# Values estimated by a neural network for possibly hypothetical materials (not calculations)

ML-r²SCAN on a learned potential's paths run on ZrPd5Si (P4/mmm), Pd migration by the interstitial mechanism, path: the easiest finished: activation barrier for hopping = 0.6 eV
ML-HSE06 on a learned potential's paths run on Nb6TeSe3 (#8), vacancy-mediated Se self-diffusion, ion charge: -2, path: the easiest finished: activation barrier for hopping = 2.0 eV
ML-r²SCAN on a learned potential's paths run on iron germanide (FeGe3) (#2), vacancy-mediated Ge self-diffusion, path: the easiest finished: activation barrier for hopping = 0.4 eV
ML-r²SCAN on a learned potential's paths run on intermetallic YMg9Rh3 (#12), vacancy-mediated Mg self-diffusion, path: the easiest finished: activation barrier for hopping = 0.4 eV
ML-r²SCAN on a learned potential's paths run on GeIr3O8 (Immm), O migration by the vacancy mechanism, path: the easiest finished: activation barrier for hopping = 2.8 eV
ML-r²SCAN on a learned potential's paths run on niobium boride (Nb2B3) (#63), vacancy-mediated B self-diffusion, path: the easiest finished: activation barrier for hopping = 1.3 eV
ML-HSE06 on a learned potential's paths run on strontium platinum hydride (Sr2PtH6) (#64), vacancy-mediated Sr self-diffusion, path: the easiest finished: activation barrier for hopping = 1.4 eV
ML-r²SCAN+U on a learned potential's paths run on rubidium nickel oxide (RbNiO2) (#122), vacancy-mediated Ni self-diffusion, ion charge: 2, path: the easiest finished: activation barrier for hopping = 1.6 eV
ML-HSE06 on a learned potential's paths run on Tl4CdBeSn2Te8 (P-42m), Tl migration by the interstitial mechanism, charge: 1, path: the easiest finished: activation barrier for hopping = 0.3 eV
ML-r²SCAN on a learned potential's paths run on indium gallium arsenide (InGaAs2) (#115), vacancy-mediated In self-diffusion, ion charge: 3, path: the easiest finished: activation barrier for hopping = 1.7 eV
ML-HSE06 on a learned potential's paths run on Na3Sc2(PO4)3 (Cc), O migration by the interstitial mechanism, charge: -2, path: the easiest finished: activation barrier for hopping = 0.6 eV
ML-r²SCAN on a learned potential's paths run on barium zirconium tin oxide (Ba4ZrSn3O12) (#107), vacancy-mediated Ba self-diffusion, ion charge: 2, path: the easiest finished: activation barrier for hopping = 4.1 eV